## BaCaY3As4 [P4/mmm, No. 123]
ML-r²SCAN results
imaginary permittivity ε″ at 633 nm: 6.1

## LaPS4 [P21/c]
ML-r2SCAN+rVV10 shifted to the HSE06 gap results
photon energy at which the direct absorption coefficient reaches 10 μm⁻¹: 4.07 eV

## Ag2MgIn2S5 [C222_1, No. 20]
ML-r²SCAN results
electron m* (∥ c): 0.197 m_e

## Ba8Cd2Ga6Bi3Au15 [P-3m1, No. 164]
ML-r²SCAN results
spectral extent of optical hyperbolicity: 0.000 eV